Estimated by a model fitted to DFT

estimated HSE06 run on α-quartz SiO2 (P3221), Be_Si substitutional defect paired with a single B atom replacing Si at nearest-neighbour distance (remark: shallow levels aren't counted) finished: transition level above valence band (0/-1) = 2.23 eV